Machine-learning estimates, not calculations

compound & method & remark & result \\
\hline
P6_3/mmc Cd(10-11)/Fm-3m Cu(111) junction & ML-r²SCAN+rVV10 & - & work per unit area to separate the interface into two free surfaces 2.31 J/m^2 \\
Pnma TiSi(110) on P6/mmm TaB2(10-12) & ML-r²SCAN+rVV10 & - & work per unit area to separate the interface into two free surfaces 3.06 J/m^2 \\
Pm-3m ZrRh3(111)/Fm-3m KBr(100) junction & ML-r²SCAN+rVV10 & this method failed a lab check: work of separation & work per unit area to separate the interface into two free surfaces 0.68 J/m^2 \\
P4/mmm CoPt(001)/Fm-3m Au(111) junction & ML-r²SCAN+rVV10 & - & work per unit area to separate the interface into two free surfaces 3.42 J/m^2 \\
Fd-3m LaNi2(110)/Pm-3m LaZn(110) junction & ML-r²SCAN+rVV10 & - & work per unit area to separate the interface into two free surfaces 2.3 J/m^2 \\
P4/mmm TaRu(110) on I4/mmm TiH2(112) & ML-r²SCAN+rVV10 & - & work per unit area to separate the interface into two free surfaces 3.07 J/m^2 \\
C2/m Sr2Ru3O10(100) on I-42m Cu2ZnGeSe4(101) & ML-r²SCAN+rVV10 & this method failed a lab check: work of separation & work per unit area to separate the interface into two free surfaces 0.7 J/m^2 \\
I4/mcm Ta2Ni(101)/Fm-3m HfC(100) junction & ML-r²SCAN+rVV10 & - & work per unit area to separate the interface into two free surfaces 3.46 J/m^2 \\
Fm-3m Cu(100)/P6_3/mmc PtSn(10-10) junction & ML-r²SCAN+rVV10 & - & work per unit area to separate the interface into two free surfaces 2.12 J/m^2 \\
I4_1/a CaMoO4(001)/R-3c PrAlO3(01-12) junction & ML-r²SCAN+rVV10 & - & work per unit area to separate the interface into two free surfaces 1.5 J/m^2 \\
Pbcn AlTaO4(010)/P4_2/mnm NiF2(110) junction & ML-r²SCAN+rVV10 & - & work per unit area to separate the interface into two free surfaces 0.7 J/m^2 \\
P-3m1 PdTe2(0001) on P63/mmc PtSn(10-11) & ML-r²SCAN+rVV10 & - & work per unit area to separate the interface into two free surfaces 1.45 J/m^2 \\
Au(111) bonded to Fe2P-type Pd2Si(0001) & ML-r²SCAN+rVV10 & this method has passed no lab check, and failed one on pairs that react & reversible work per unit area to separate the interface into two free surfaces 2.34 J/m^2 \\
Cmcm BaPd(010)/P4/nmm LiOH(001) junction & ML-r²SCAN+rVV10 & this method failed a lab check: work of separation & work per unit area to separate the interface into two free surfaces 0.61 J/m^2 \\
Pm-3m RuAl(111)/P6_3/mmc ScTe(10-13) junction & ML-r²SCAN+rVV10 & - & work per unit area to separate the interface into two free surfaces 3.79 J/m^2 \\
P63/mmc Ti3Al(0001) on Pm-3m BaMoO3(110) & ML-r²SCAN+rVV10 & - & work per unit area to separate the interface into two free surfaces 2.97 J/m^2 \\
Fm-3m Co2FeSi(110)/I-42d CuAlS2(101) junction & ML-r²SCAN+rVV10 & this method failed a lab check: work of separation & work per unit area to separate the interface into two free surfaces 1.7 J/m^2 \\
Imm2 SrSi6N8(100)/P4_2/ncm AuBr(001) junction & ML-r²SCAN+rVV10 & - & work per unit area to separate the interface into two free surfaces 0.3 J/m^2 \\
Immm Nb3B4(001)/Im-3m Ta(110) junction & ML-r²SCAN+rVV10 & - & work per unit area to separate the interface into two free surfaces 4.52 J/m^2 \\
P21/c NdS2(100) on I-42d CuGaSe2(110) & ML-r²SCAN+rVV10 & - & work per unit area to separate the interface into two free surfaces 0.7 J/m^2 \\
P6_3/mmc Ti2AlN(10-10)/I-42d CuInSe2(101) junction & ML-r²SCAN+rVV10 & this method failed a lab check: work of separation & work per unit area to separate the interface into two free surfaces 1.35 J/m^2 \\
P63/mmc RhTe(10-10) on I-42d MgSiAs2(101) & ML-r²SCAN+rVV10 & this method failed a lab check: work of separation & work per unit area to separate the interface into two free surfaces 0.93 J/m^2 \\
Fm-3m Al(110)/Fm-3m YB12(110) junction & ML-r²SCAN+rVV10 & - & work per unit area to separate the interface into two free surfaces 2.38 J/m^2 \\
Fm-3m InTe(110) on Pnma SnSe(100) & ML-r²SCAN+rVV10 & this method failed a lab check: work of separation & work per unit area to separate the interface into two free surfaces 0.41 J/m^2 \\
I4/mcm Hf2Ge(112)/P2_13 CoSi(111) junction & ML-r²SCAN+rVV10 & - & work per unit area to separate the interface into two free surfaces 4.22 J/m^2 \\
Im-3m Nb(111)/P-3m1 SrMg2Sb2(0001) junction & ML-r²SCAN+rVV10 & this method failed a lab check: work of separation & work per unit area to separate the interface into two free surfaces 2.51 J/m^2 \\
Pm-3n Mo3Ge(111) on P63/mmc RhTe(10-11) & ML-r²SCAN+rVV10 & - & work per unit area to separate the interface into two free surfaces 3.62 J/m^2 \\
I4/mmm TiAl3(001)/I4/mmm In(101) junction & ML-r²SCAN+rVV10 & - & work per unit area to separate the interface into two free surfaces 2.2 J/m^2 \\
Pm-3m YPd3(110)/R-3m B(11-20) junction & ML-r²SCAN+rVV10 & this method failed a lab check: work of separation & work per unit area to separate the interface into two free surfaces 3.17 J/m^2 \\
P4/mmm NbIr(100) on Pm-3m MgAg(110) & ML-r²SCAN+rVV10 & - & work per unit area to separate the interface into two free surfaces 3.35 J/m^2 \\
Pm-3m TmIn3(100)/F-43m AlSb(110) junction & ML-r²SCAN+rVV10 & this method failed a lab check: work of separation & work per unit area to separate the interface into two free surfaces 1.25 J/m^2 \\
Pm-3m CsPbBr3(110)/F-43m LiZnN(100) junction & ML-r²SCAN+rVV10 & - & work per unit area to separate the interface into two free surfaces 0.45 J/m^2 \\